These calculated values have been blurred a little, so none is exact

1. monoclinic ZrO2, nearest-neighbor pair of a missing O atom and substitutional Cl on the O sublattice: approximate HSE06 binding energy associated with Cl_O(-1) + v_O(-1) → Cl_O–v_O(-2) 0.23 eV
2. hafnon, HfSiO4, N on O's site next to Y on Hf's site: approximate HSE06 (remark: the host may rearrange around N_O–Y_Hf(+1)) binding energy (positive if they attract) (N_O(+2) + Y_Hf(-1) → N_O–Y_Hf(+1)) 0.46 eV
3. polar orthorhombic HfO2, one Y atom in place of a host Hf atom adjacent to the Zr-on-Hf substitution: approximate HSE06 (remark: the host may rearrange around Y_Hf(+1)) pair binding energy (Y_Hf(+1) + Zr_Hf(0) → Y_Hf–Zr_Hf(+1)) -0.37 eV
4. cubic Sc2O3 in Ia-3, 1NN complex of F occupying one O site with the F-on-O substitution: approximate HSE06 binding energy (positive if they attract) (Fermi level at the host's own trapped hole's level) -0.56 eV
5. diamond (C), arsenic in place of one carbon atom next to phosphorus substituting for carbon: approximate HSE06 complex binding energy, As_C(+1) + P_C(+1) → As_C–P_C(+2) -2.66 eV
6. silicon, In_Si-Te_Si pair: approximate HSE06 defect-pair binding energy for In_Si(-1) + Te_Si(+2) → In_Si–Te_Si(+1) 1.58 eV
7. SiGe, ordered as zinc blende (the real alloy is random), B on Si's site next to P on Si's site: approximate HSE06 (remark: B_Si–P_Si(0) can rearrange into a lower defect; B_Si(-1) can rearrange into a lower defect; P_Si(+1) can rearrange into a lower defect) E_B (neutral) 2.13 eV
8. BN in F-43m, Be at a site normally held by B paired with one S atom in place of a host N atom at nearest-neighbour distance: approximate HSE06 binding energy associated with Be_B(-1) + S_N(+1) → Be_B–S_N(0) 1.06 eV
9. α-quartz SiO2, nearest-neighbour pair of the K_i defect and B at a site normally held by Si: approximate HSE06 energy lowering upon pairing, B_Si(-1) + K_i(+1) → B_Si–K_i(0) 1.41 eV
10. α-Al2O3, N on the O sublattice directly beside a vacant O site: approximate HSE06 binding energy (positive if they attract) (N_O(-1) + v_O(0) → N_O–v_O(-1)) 0.52 eV
11. monoclinic Ga2O3, Fe on the Ga sublattice next to the Al_Ga substitutional defect: approximate HSE06 binding energy (positive if they attract) (Al_Ga(0) + Fe_Ga(-1) → Al_Ga–Fe_Ga(-1)) 0.16 eV
12. quartz-type GeO2, first-neighbour pair formed by Hf on the Ge sublattice and interstitial H: approximate HSE06 (remark: the host may rearrange around Hf_Ge–H_i(-1); the host may rearrange around H_i(-1)) binding energy (positive if they attract) (Hf_Ge(0) + H_i(-1) → Hf_Ge–H_i(-1)) 0.4 eV